Machine-learning estimates, not calculations

According to ML-HSE06, Bi<sub>C</sub>–Mg<sub>Si</sub> in 4H-carborundum (P6<sub>3</sub>mc, No. 186) has a binding energy of the complex (Bi<sub>C</sub><sup>•</sup> + Mg<sub>Si</sub>′ ⇌ (Bi<sub>C</sub>–Mg<sub>Si</sub>)<sup>×</sup>, isolated defects minus complex) of 2.1 eV. According to ML-HSE06, Te on O's site next to interstitial F in HfO2 (Pca21) has a binding energy of the complex (neutral defects, isolated defects minus complex) of 1.48 eV.